# Approximate values from a learned model

- Sr2MgZn3AsP3 (I4/mmm): ML-GW (G₀W₀@HSE06) predicted band gap 1.2 eV
- NbCr2InSe9 (Fd-3m): ML-hybrid DFT (HSE06) predicted band gap 0.0 eV
- KTbHgTe3 (Cmcm): ML-hybrid DFT (HSE06) (remark: 4f levels left out) predicted band gap 1.6 eV
- HfNbGa2 (Amm2): ML-hybrid DFT (HSE06) predicted band gap 0.0 eV
- SeSF12 (P-3m1): ML-hybrid DFT (HSE06) predicted band gap 6.1 eV
- Pa2CdHgO7 (Pbcn): ML-DD-r²SCANH with spin-orbit coupling predicted band gap 4.2 eV
- PTiSe2 (P2/c): ML-hybrid DFT (HSE06) predicted band gap 0.0 eV
- CaSnSi4O10 (P4/ncc): ML-hybrid DFT (HSE06) predicted band gap 4.5 eV